Throughout this document, values are a machine-learned model's estimates of what the named functional would produce, not calculations or measurements. Some random noise has been added.

Evaluating the pairing energy for neutral pair from neutral constituents (isolated defects minus complex) for an In–Mn defect pair (In_Hf–Mnᵢ) in ordered Hf₀.₅Zr₀.₅O₂ (Pc, ordered alloy structure) with surrogate hybrid DFT (HSE06) gives 4.6 eV.
For a vacancy of Si next to Li on Zr's site in ZrSiO4 (I41/amd), the association energy (positive means attraction) for neutral defects at the surrogate hybrid DFT (HSE06) level of theory is 4.4 eV.
The binding energy of the complex for neutral defects (positive = bound) obtained with surrogate hybrid DFT (HSE06) for Al in an interstitial position paired with Zn in an interstitial position in beta-trisilicon tetranitride is 1.85 eV.
Note on a pair made of a substitutional molybdenum impurity and sodium at an interstitial site (Mo_C–Naᵢ) in C (carbon) (Fd3̄m, #227): pair binding energy for neutral defects (positive means attraction) with surrogate hybrid DFT (HSE06) is 4.2 eV.
Property: binding energy (neutral pair from neutral constituents, energy released on pairing); system: Hf(Ti)–Si(O) in rutile TiO2 (P42/mnm); surrogate hybrid DFT (HSE06) value: -0.9 eV.
At the surrogate hybrid DFT (HSE06) level, the pairing energy for neutral pair from neutral constituents (positive = bound) for a vacancy–Nb defect pair (V_Ge–Nb_Ge) in α-quartz GeO₂ is about 4.51 eV.
The surrogate hybrid DFT (HSE06) result for the pairing energy for neutral pair from neutral constituents (energy cost of separating the pair) of the Ta_i-O_Sb associate in GaSb is 2.8 eV.
We report the surrogate hybrid DFT (HSE06) pair binding energy (neutral pair from neutral constituents, energy released on pairing) for the C–In complex (C_O–In_Si) in sinoite (Si2N2O) as 0.9 eV.
